Approximate values from a learned model for known or invented materials

With ML-r²SCAN, we obtain for trigonal Ag10Au8Sr12Y5 (P-3) a reflectance (λ = 450 nm) of 53.9 %.
Calculations on tetragonal Cu2Pd5Ru (I4/mmm) with ML-r²SCAN yield a reflectance (λ = 450 nm) of 65.7 %.
Calculations on monoclinic Al4P2Zn5 (Cm) with ML-r²SCAN yield a reflectance (λ = 450 nm) of 64.8 %.
With ML-r²SCAN, we obtain for rhombohedral CaLaSr2 (R3m) a reflectance (λ = 450 nm) of 56.8 %.